# Learned estimates of DFT results for known or invented materials

At the ML-r2SCAN meta-GGA level, TiCo$_{3}$ on top of c-BN(110) shows an interfacial energy γ of 3.5 J/m^2.

At the ML-r2SCAN meta-GGA level, zirconium in platinum at 600 K shows a Gibbs energy of GB segregation of -0.2 eV.

At the ML-RPBE level, the Mn$_{3}$HgAu$_{4}$ (001) surface [Cmmm, #65] shows a DFT-RPBE adsorption energy E$_{ads}$ of H of 0.2 eV.

According to ML-r²SCAN+rVV10 with HSE06 band edges, the copper(111)/barium tungstate (001) interface has a Schottky barrier to the conduction band of 2.1 eV.

At the ML-r2SCAN meta-GGA level, GeAs$_{3}$ [Pnnm, #58] shows a G of 15 GPa.

At the ML-r²SCAN with hybrid band edges level, an a-Sr$_{0.5}$Nb$_{0.5}$O$_{1.27}$N$_{0.32}$/4H-SiC stack (remark: a learned potential made the glass; this method failed a lab check) shows a conduction band offset (CBO, Sr$_{0.5}$Nb$_{0.5}$O$_{1.27}$N$_{0.32}$ relative to 4H-SiC) of -0.3 eV.

At the ML-r2SCAN meta-GGA level, Ni$_{3}$Cu$_{4}$Zn$_{2}$ [C2/m, #12] shows a ΔH$_{f}$ of -0.1 eV atom⁻¹.

According to ML-r2SCAN meta-GGA, Sc$_{8}$C$_{3}$Zn$_{4}$ [I4/mmm, #139] has a G of 61 GPa.